Estimated by a model fitted to DFT

{"compound": "orthorhombic yttrium fluoride", "system": "diffusion of interstitial Pt, q=0", "method": "ML-predicted r2SCAN meta-GGA", "migration barrier [eV]": 1.14}
{"compound": "Al2O3", "space_group": "C2/m", "system": "Si migration by the interstitial mechanism, θ-phase, charge -2", "method": "estimated r2SCAN meta-GGA", "migration barrier [eV]": 1.07}
{"compound": "Ge (germanium)", "system": "migration of the Ta_Ge–V_Ge pair, q=+1", "method": "ML-estimated r2SCAN meta-GGA", "migration barrier [eV]": 1.62}
{"compound": "4H-silicon carbide", "system": "migration of the Bi_C–V_C pair, q=-1", "method": "surrogate r2SCAN meta-GGA", "migration barrier [eV]": 5.43}
{"compound": "hexagonal lanthanum oxide", "system": "diffusion of interstitial Be, q=0", "method": "ML-estimated r2SCAN meta-GGA", "migration barrier [eV]": 1.07}
{"compound": "Pt", "space_group": "Fm-3m", "system": "N migration by the vacancy mechanism, fcc, on Pt's site, paired with a vacancy of Pt", "method": "surrogate r2SCAN meta-GGA", "migration barrier [eV]": 0.77}
{"compound": "Si (silicon)", "system": "diffusion of interstitial Re, q=-1", "method": "ML-predicted HSE06 hybrid DFT", "migration barrier [eV]": 1.59}
{"compound": "ZnTe (zinc telluride)", "system": "diffusion of interstitial Ga, q=+3", "method": "ML-estimated r2SCAN meta-GGA", "migration barrier [eV]": 0.99}
{"compound": "monoclinic hafnium oxide", "system": "diffusion of interstitial Pd, q=+2", "method": "ML-predicted r2SCAN meta-GGA", "migration barrier [eV]": 3.71}
{"compound": "HfSiO4", "space_group": "I41/amd", "system": "Ag migration by the interstitial mechanism, zircon-type, charge +2", "method": "estimated r2SCAN meta-GGA", "migration barrier [eV]": 0.25}
{"compound": "rutile germanium dioxide", "system": "diffusion of interstitial In, q=+3", "method": "ML-HSE06 hybrid DFT", "migration barrier [eV]": 0.58}
{"compound": "ordered zinc blende In0.5Ga0.5As", "system": "diffusion of interstitial Sc, q=+1", "method": "ML-estimated r2SCAN meta-GGA", "migration barrier [eV]": 0.95}